Estimates, from a fitted model

Near room temperature, the ML-estimated index n of dipotassium hexachlororuthenate is 1.76.

Near room temperature, the ML-estimated index n of Br6Cs2FeNa is 1.98.